Learned estimates of DFT results for real and hypothetical materials (not simulated directly).

Calculations on a (201) slab of BiOsTe (P213, #198) with ML-r2SCAN meta-GGA yield a r2SCAN-calculated sulfur adsorption energy ΔE_S of -1.0 eV.